Surrogate-model predictions

Calculations on a complex of an interstitial vanadium atom and an interstitial Cu atom in hafnium(IV) oxide [Pca2₁] with ML-estimated HSE06 yield a complex binding energy for (Cuᵢ–vanadiumᵢ)[-4] from Cuᵢ[-1] + vanadiumᵢ[-3] (> 0 is attractive) of 0.46 eV.